Machine-learning estimates, not calculations

Within ML-predicted r2SCAN+rVV10, Ta(110) on top of CoGa(111) is found to have a work of separation of 4.88 J/m2. Within ML-predicted r2SCAN+rVV10, Ta3Al2C(110) on top of Cu2SiS3(010) (remark: this method failed a lab check: work of separation) is found to have a work of separation of 2.38 J/m2.